## Cu<sub>3</sub>TaSe<sub>4</sub> (100)/trigonal SiO<sub>2</sub> (01-11) interface
ML-r²SCAN+rVV10 results
remark: this method failed a lab check
work of separation: 0.6 J/m²

## Fe (100)/Te<sub>4</sub>O<sub>9</sub> (0001) interface
ML-r²SCAN+rVV10 results
remark: this method failed a lab check
work of separation: 2.0 J/m²

## P21/c Co2Al9(001) on F-43m AgI(100)
ML-r²SCAN+rVV10 results
remark: this method failed a lab check
work of separation: 1.1 J/m²

## HfTe<sub>3</sub> (001)/MgF<sub>2</sub> (110) interface
ML-r²SCAN+rVV10 results
remark: this method failed a lab check
work of separation: 0.3 J/m²